Within ML-r²SCAN, Au2Cu2GaSrBa in Pnma, #62 is found to have a bulk modulus of 56 GPa.

a LaIr gate electrode on ZrO2 was studied in ML-r²SCAN (remark: a learned potential made the glass), where its unrelaxed interfacial separation energy per unit area equals 3.1 J/m2.